# Predictions of a model fitted to DFT for possibly hypothetical materials (not first-principles results)

Task: estimate the ML-r2SCAN result for Y₆Zr₂OS₃ in C2/m.
Answer: C12 49 GPa